Surrogate-model predictions for materials that may not exist (not first-principles results)

When glassy SiS3 is calculated with ML-r²SCAN with HSE06's shift (remark: a learned potential made the glass; this method failed a lab check), the predicted Tauc gap is 3.12 eV.

We ran ML-r²SCAN with HSE06's shift on glassy Zr–La–Bi–O (24.3 at.% Zr, 8.8 at.% La, 2.1 at.% Bi and 64.9 at.% O) (remark: a learned potential made the glass; this method failed a lab check) and found that its predicted Tauc gap is 4.66 eV.

When glassy Si–La–Zr–O–N (19.8 at.% Si, 13.6 at.% La, 5.4 at.% Zr, 42.3 at.% O and 19 at.% N) is calculated with ML-r²SCAN with HSE06's shift (remark: a learned potential made the glass; this method failed a lab check), the predicted Tauc gap is 4.06 eV.

We ran ML-r²SCAN with HSE06's shift on amorphous Al63Si37 oxynitride with 43% N (remark: a learned potential made the glass; this method failed a lab check) and found that its predicted Tauc gap is 4.94 eV.

When amorphous Nb65Si35 oxynitride with 82% N is calculated with ML-r²SCAN with HSE06's shift (remark: a learned potential made the glass; this method failed a lab check), the predicted Tauc gap is 2.83 eV.

We ran ML-r²SCAN with HSE06's shift on glassy Ti–Ge–Si–O (27.7 at.% Ti, 3.7 at.% Ge, 2 at.% Si and 66.7 at.% O) (remark: a learned potential made the glass; this method failed a lab check) and found that its predicted Tauc gap is 4.09 eV.

We ran ML-r²SCAN with HSE06's shift on glassy B–Al–Li–O (16.6 at.% B, 16.1 at.% Al, 12.1 at.% Li and 55.2 at.% O) (remark: a learned potential made the glass; this method failed a lab check) and found that its predicted Tauc gap is 6.58 eV.

When glassy Zn–Sc–Y–O (31.5 at.% Zn, 12 at.% Sc, 2.8 at.% Y and 53.7 at.% O) is calculated with ML-r²SCAN with HSE06's shift (remark: a learned potential made the glass; this method failed a lab check), the predicted Tauc gap is 3.27 eV.

When glassy Zn–La–O–N (49.2 at.% Zn, 7.3 at.% La, 10 at.% O and 33.5 at.% N) is calculated with ML-r²SCAN with HSE06's shift (remark: a learned potential made the glass; this method failed a lab check), the predicted Tauc gap is 2.00 eV.

We ran ML-r²SCAN with HSE06's shift on amorphous W47As15Se38 (remark: a learned potential made the glass; this method failed a lab check) and found that its predicted Tauc gap is 2.02 eV.

We ran ML-r²SCAN with HSE06's shift on In9Ga5Ge14Se72 glass (at.%) (remark: a learned potential made the glass; this method failed a lab check) and found that its predicted Tauc gap is 1.54 eV.

We ran ML-r²SCAN with HSE06's shift on glassy AgSiAs (atomic ratio Ag:Si:As = 35:24:41) (remark: a learned potential made the glass; this method failed a lab check) and found that its predicted Tauc gap is 0.76 eV.